Predictions of a model fitted to DFT (not simulated directly).

[ML-r2SCAN meta-GGA] HfGe4O10 (Pbcn): m_e* = 0.3 m₀
[ML-r2SCAN meta-GGA] β-BaHf(PO4)2, neutral oxygen vacancy defect (Vac(O)), μ_O at the O-rich limit: energy of formation = 4.8 eV